Values estimated by a neural network for real and hypothetical materials

[ML-DFT (r2SCAN)] ZnAu2Ru [P-3m1, no. 164]: interband ε2 at 0.75 eV = 47
[ML-DFT (r2SCAN)] NbCrRu [Amm2]: interband ε2 at 0.75 eV = 76
[ML-DFT (r2SCAN)] AuPd5Ti6 [Cmmm, no. 65]: interband ε2 at 0.75 eV = 38
[ML-r2SCAN+rVV10] MgBi2As3 [I4/mmm]: interband ε2 at 0.75 eV = 56
[ML-DFT (r2SCAN)] Zr2Pd9Ga [P4/mmm]: interband ε2 at 0.75 eV = 20
[ML-DFT (r2SCAN)] TiZr3N [C2/m, no. 12]: interband ε2 at 0.75 eV = 45
[ML-DFT (r2SCAN)] Ca15Mg4Zr [P4/mmm]: interband ε2 at 0.75 eV = 46
[ML-DFT (r2SCAN)] Zn2Fe7Sr3 [R-3m, no. 166]: interband ε2 at 0.75 eV = 48